Estimates from a network trained on simulations for possibly hypothetical materials

orthorhombic BaCdSiTe4 [I222, orthorhombic] was studied in ML-r2SCAN+rVV10, where its predicted Eg equals 1.0 eV.
Th2Ga3Rh6W3 [P-3m1] was studied in ML-DFT (r2SCAN), where its predicted Eg equals 0.0 eV.
tetragonal Cs14Hf8Sc4N19 [P4/nmm, tetragonal] was studied in ML-DFT (r2SCAN), where its predicted Eg equals 0.0 eV.
Tm2Cu2Pb [Cmmm] was studied in ML-DFT (r2SCAN) (remark: 4f levels left out), where its predicted Eg equals 0.0 eV.
tetragonal BaMg2N2 [I4/mmm, tetragonal] was studied in ML-r2SCAN+rVV10, where its predicted Eg equals 1.5 eV.
monoclinic Ba16Sr6Ca3Cu9 [P21/m, monoclinic] was studied in ML-DFT (r2SCAN), where its predicted Eg equals 0.0 eV.
Within ML-DFT (r2SCAN), rhombohedral Pb2Y4N3 [R-3m, rhombohedral] is found to have a predicted Eg of 0.0 eV.
tetragonal VRh3In2 [P4/mmm, tetragonal] was studied in ML-DFT (r2SCAN), where its predicted Eg equals 0.0 eV.
NaRe2GeRhO11 [Imma] was studied in ML-DFT (r2SCAN), where its predicted Eg equals 1.5 eV.
Within ML-DFT (r2SCAN), monoclinic MgUPdPt8 [Cm, monoclinic] is found to have a predicted Eg of 0.0 eV.
monoclinic Ga4SnO8 [C2/m, monoclinic] was studied in ML-r2SCAN+U, where its predicted Eg equals 2.9 eV.
Within ML-DFT (r2SCAN), orthorhombic Y2NbRu2 [Fdd2, orthorhombic] is found to have a predicted Eg of 0.0 eV.
Within ML-DFT (r2SCAN), Ca10Nb2In8O27 [P21] is found to have a predicted Eg of 3.3 eV.
Ta2RhAl3 [R-3m] was studied in ML-DFT (r2SCAN), where its predicted Eg equals 0.0 eV.
Within ML-DFT (r2SCAN), Hf2Mn3Cr2Ge2Pt4 [R3] is found to have a predicted Eg of 0.0 eV.
orthorhombic MnGa6Ni2S12 [Cmc21, orthorhombic] was studied in ML-r2SCAN+U, where its predicted Eg equals 1.1 eV.